Task: estimate the ML-r²SCAN+rVV10 shifted to the HSE06 gap result for Li7BiS2 (space group I4_1/amd, #141).
Answer: index of refraction n for 589 nm light 2.70

Q: What does ML-r2SCAN give for MgZr2AgAu4 (space group P-3m1, #164)?
A: The reflectance at 550 nm is 49.4 %.